ML-r2SCAN+rVV10 shifted to the HSE06 gap predicts that C₁₄O₁₀CdN₁₂S₂ (C2/c) has an Abbe coefficient of 11.1.
ML-DFT (r2SCAN) gives Ta₃Nb₄Sn intermetallic (P4/mmm) a reflectance (λ = 633 nm) of 59.2 %.